SiO2(001) (I-42d) with a Nb2Se3(10-1) overlayer by ML-r2SCAN+rVV10 (remark: this method failed a lab check) => separation work 0.87 J/m²
R-3m Bi(0001) on F-43m ZnTe(100) by ML-r2SCAN+rVV10 (remark: this method failed a lab check) => separation work 0.35 J/m²
R3m InSe(0001) on Fm-3m NbN(100) by ML-r2SCAN+rVV10 (remark: this method failed a lab check) => separation work 0.69 J/m²
InSb(110) with a SrAu2O4(100) overlayer, coincidence cell 2 by ML-r2SCAN+rVV10 (remark: this method failed a lab check) => separation work 2.15 J/m²
SnSe(100) (Pnma) with a CdTe(100) overlayer by ML-r2SCAN+rVV10 (remark: this method failed a lab check) => separation work 0.34 J/m²
BaSnF6(11-20) with an Al(110) overlayer by ML-r2SCAN+rVV10 (remark: this method failed a lab check) => separation work 0.65 J/m²
Ti2GaC(0001) with a V5Si3(100) overlayer by ML-r2SCAN+rVV10 (remark: this method failed a lab check) => separation work 4.27 J/m²
Pm-3m BaMoO3(100) on Pm-3m SrTiO3(100) by ML-r2SCAN+rVV10 (remark: this method failed a lab check) => separation work 2.96 J/m²
tetragonal NaAlF4(001) with a TaS2(0001) overlayer by ML-r2SCAN+rVV10 (remark: this method failed a lab check) => separation work 0.23 J/m²
MoSe2(0001) with a TaB2(0001) overlayer by ML-r2SCAN+rVV10 (remark: this method failed a lab check) => separation work 1.74 J/m²
Cu(100) with a Ti3Al(10-10) overlayer, coincidence cell 3 by ML-r2SCAN+rVV10 (remark: this method failed a lab check) => separation work 3.71 J/m²
GdSb(100) with a Pt(111) overlayer by ML-r2SCAN+rVV10 (remark: this method failed a lab check) => separation work 2.88 J/m²
Zr5Te4(110) with a Ta4AlC3(0001) overlayer by ML-r2SCAN+rVV10 (remark: this method failed a lab check) => separation work 2.23 J/m²
LaB6(111) with a BaS(100) overlayer by ML-r2SCAN+rVV10 (remark: this method failed a lab check) => separation work 0.65 J/m²
Cmcm TaB(010) on P-1 CaGe2O5(10-1) by ML-r2SCAN+rVV10 (remark: this method failed a lab check) => separation work 3.48 J/m²
YB2(10-11) with a Bi2Te3(0001) overlayer by ML-r2SCAN+rVV10 (remark: this method failed a lab check) => separation work 1.13 J/m²
InGaAs2(100) [zincblende (110)] with an Au(111) overlayer by ML-r2SCAN+rVV10 (remark: this method failed a lab check) => separation work 1.27 J/m²
AlP(110) with a Cu2SnTe3(010) overlayer by ML-r2SCAN+rVV10 (remark: this method failed a lab check) => separation work 0.71 J/m²
rhombohedral CuAlO2(11-20) with a SnS(100) overlayer, coincidence cell 2 by ML-r2SCAN+rVV10 (remark: this method failed a lab check) => separation work 0.64 J/m²
Fd-3m NdMg2(111) on Pnma YScO3(110) by ML-r2SCAN+rVV10 (remark: this method failed a lab check) => separation work 1.68 J/m²
Ba3Nb2O8(01-12) with a GaSb(110) overlayer by ML-r2SCAN+rVV10 (remark: this method failed a lab check) => separation work 0.63 J/m²
cubic TaN(100) with a Pt2Si(100) overlayer by ML-r2SCAN+rVV10 (remark: this method failed a lab check) => separation work 2.47 J/m²
AlP(110) with a LiNbO2(0001) overlayer by ML-r2SCAN+rVV10 (remark: this method failed a lab check) => separation work 0.59 J/m²
ZrRu(111) with an Os(0001) overlayer by ML-r2SCAN+rVV10 (remark: this method failed a lab check) => separation work 4.72 J/m²
GeAsSe(001) with a SnSe(010) (Cmcm) overlayer by ML-r2SCAN+rVV10 (remark: this method failed a lab check) => separation work 0.33 J/m²
CuGaS2(101) with a SrSn(010) overlayer by ML-r2SCAN+rVV10 (remark: this method failed a lab check) => separation work 1.03 J/m²
InGa3N4(010) [wurtzite (11-20)] with a LiF(100) overlayer by ML-r2SCAN+rVV10 (remark: this method failed a lab check) => separation work 0.74 J/m²
Ti5Al2C3(0001) with a TaP(101) overlayer by ML-r2SCAN+rVV10 (remark: this method failed a lab check) => separation work 4.68 J/m²
BaS3(001) with an InF3(0001) overlayer, coincidence cell 2 by ML-r2SCAN+rVV10 (remark: this method failed a lab check) => separation work 0.78 J/m²
In2S3(001) with a NbPd3(112) overlayer by ML-r2SCAN+rVV10 (remark: this method failed a lab check) => separation work 1.70 J/m²
RbLuS2(10-14) with a Ru(0001) overlayer by ML-r2SCAN+rVV10 (remark: this method failed a lab check) => separation work 1.32 J/m²
FeB(110) with a CaO(100) overlayer by ML-r2SCAN+rVV10 (remark: this method failed a lab check) => separation work 1.24 J/m²